Estimates, from a fitted model

Columns: ML-estimated static dielectric constant; ML-estimated heat of formation [eV/atom]; ML-estimated temperature of fusion [K]; ML-estimated average atomic volume [Å³]; ML-estimated thermal conductivity κ [W/(m K)]
MgSi4O9: 5.4 -3.14 1711 12.3 5.4
CeTiVS6: 28.2 -1.47 1382 21 1.38
Sr7Fe2CoSb2O15: 14.0 -2.51 1745 13.7 1.71
Eu2MnZnO6: 20.0 -2.70 1807 11.4 2.84
Ba2Zr0.003NbInMo0.017O6.06: 30.9 -2.94 2273 14.2 3.78
Pr2MnRuO6: 21.8 -2.67 1839 12.4 2.50
MgZnSi2O6: 8.2 -2.94 1607 10.3 4.91
Sr0.25Ba0.75SnGe3O9: 8.6 -2.20 1703 14.8 2.60
BaTe4Bi2O16: 17.6 -1.39 1262 13.7 1.84
TbRuO3: 15.0 -2.52 1961 11.6 3.78
Br0.99Cl0.01: 4.58 -0.07 260 34 0.74
Ba2PrTaO6: 40.3 -3.41 2586 15.8 1.81
Sr0.95La0.05SnO3: 17.9 -2.63 2175 13.2 3.72
Sm2ZnCuO5: 17.6 -2.69 1861 12.5 2.65
NaCa2Y2Al3O10: 14.8 -3.46 1909 11.8 2.36
KNaSeO4: 6.3 -1.61 933 15.7 1.58
SrW2Se2S3: 14.4 -1.05 1573 22 3.61
Ba2Dy0.9Gd0.1NbCe0.018O6.04: 41.1 -3.42 2574 15.1 2.56
Li3Ta0.25Nb0.75B0.076O4.115: 16.5 -2.69 1564 9.3 1.78
CaZrO0.1S2.9: 40.2 -2.08 1621 21 1.59
LiTbMo3O8: 16.0 -2.50 1631 11.5 4.00
barium yttrium oxide (BaY2O4): 18.0 -3.68 2384 15.6 2.62
HoBi2H9: 15.9 0.02 567 12.9 1.91
Al4Si2Ni3Mo3O22: 7.4 -2.46 1577 12.1 2.87
NbTiAlO6: 25.6 -3.17 1878 10.7 3.00
GdRhO3: 16.0 -2.45 2019 11.6 4.78
Ba3LaNb2.85Sb0.15O12: 48.4 -3.23 1772 14.7 1.05
Ba3La2ZnP2O12: 14.4 -3.24 1803 14.8 1.59
HfV2Br4O17: 12.3 -0.91 656 15.0 1.50
Sr2EuNbO6: 31.5 -3.35 2368 14.3 2.43
BaGaAsO: 15.8 -1.73 1517 22 2.85
orthorhombic calcium bromide chloride (CaBrCl) (Pnma): 6.9 -2.57 975 30 1.59